tetragonal MgTe4Zn3 [I-42m, #121], antisite tellurium on the zinc sublattice (TeZn) by ML-r²SCAN with HSE06 band edges (remark: further charges may be stable) -> transition level above valence band (+1/0) 0.6 eV
Ba4As2O(001) [I4/mmm] on Ba2OTe(001) [P4/nmm] by ML-r²SCAN+rVV10 with HSE06 band edges -> valence offset (film less substrate) 1.1 eV
monoclinic AgLa2NaTe6 (001) surface [P21/c, #14], from the bulk band edges by ML-HSE -> ionization energy 4.4 eV
BL Pd2AsTe2 by ML-r²SCAN+rVV10 (remark: this method failed a lab check) -> work of separation 0.52 J/m²
a-La2O3-Al2O3-SiO2 (36.7 mol% Al2O3 and 16.5 mol% SiO2, balance La2O3) by ML-r²SCAN (remark: a learned potential made the glass) -> predicted gap with tail states 4.2 eV
monoclinic BiF3In2S3 (10-1) surface [P21/c, #14] by ML-r²SCAN -> ionization energy 6.4 eV
Pd(001) bonded to TiSi(001) by ML-r²SCAN+rVV10 (remark: this method failed a lab check) -> work of separation 4.5 J/m²
Pa3Pt3Ga [Cmcm] by ML-r²SCAN -> predicted band gap 0.0 eV
triclinic O5Sr4Zn [P-1, #2], zinc diffusion via vacancies, ion charge: 2, path: the easiest by ML-r²SCAN on a learned potential's paths -> migration barrier 2.2 eV
Li4(OH)3Cl [P21/m] by ML-r²SCAN (remark: without LO-TO splitting) -> top optical phonon 3765 cm-1
Ti2Cu3/GaN(0001) contact by ML-r²SCAN -> interface energy -0.3 J/m²
Al0.75Ga0.25As0.5625Sb0.4375/Al0.5625Ga0.4375As0.4375Sb0.5625 on GaSb(001) by ML-HSE06 + SOC (remark: this method failed a lab check) -> electron barrier from the first layer into the second 0.0 eV
CoTcO3 [R32], (10-11) surface, from the bulk band edges by ML-r²SCAN -> ionization energy 5.4 eV
tetragonal Ag2MgO4Sn [I-4, #82] by ML-r²SCAN+rVV10 -> predicted band gap 0.3 eV
tetragonal BW [I41/amd, #141] by ML-r²SCAN -> phonon-limited resistivity at 300 K 15 μΩ cm
hexagonal HgO7Zn6 (11-20) surface [P63, #173], from the bulk band edges by ML-HSE -> ionization energy 6.7 eV
rhombohedral As2CaS6Si [R-3, #148] by ML-r²SCAN -> mean lattice thermal conductivity with one isotope of each element at 300 K by the Boltzmann equation in r2SCAN 1.9 W/(m K)
Pb2Ir4O9F2 [C2/m], at 300 K by ML-r²SCAN -> isotopically pure lattice thermal conductivity 4 W/(m K)
Rh(110)–single-layer WSSe (Se side down) interface by ML-r²SCAN+rVV10 -> unrelaxed work of separation 1.4 J/m²
tetragonal As4PtRh3Sr2 [P-4m2, #115] by ML-r²SCAN -> shear modulus 34 GPa
CaGeN2(001) [I-42d] grown on InN(11-20) [P63mc] by ML-r²SCAN+rVV10 (remark: this method failed a lab check) -> work of separation 2.5 J/m²
Cs3Li2F5 [I4/mmm] by ML-r²SCAN -> energy of formation -3.0 eV/atom
Mo3S4/Si(111) contact, with segregated Y by ML-r²SCAN -> interface energy 0.1 J/m²
R-3m Bi(01-12) on Cmc21 K2S3(100) by ML-r²SCAN+rVV10 (remark: this method failed a lab check) -> work of separation 0.3 J/m²